Machine-learning estimates, not calculations

Compound, Symmetry, System, Functional, Migration barrier [eV]
4H-carborundum, "P6₃mc, #186", "migration of the N interstitial, q = +3", ML-HSE06 hybrid DFT, 1.68
hexagonal lanthanum sesquioxide, "P3̄m1, #164", "migration of the Br interstitial, q = +3", ML-estimated r2SCAN meta-GGA, 1.53
C, Fd-3m, "Co migration by the interstitial mechanism, diamond-cubic, charge +2", ML-r2SCAN meta-GGA, 1.05
ZnO, P63mc, "Mo migration by the interstitial mechanism, wurtzite, charge +2", ML-r2SCAN meta-GGA, 0.91
WC-type tantalum(III) nitride, "P6̄m2, #187", diffusion of the W_N-V_N complex, ML-r2SCAN meta-GGA, 4.85
ordered zinc-blende SiGe, "F4̄3m, #216", "migration of the vanadium interstitial, q = 0", ML-HSE06 hybrid DFT, 1.5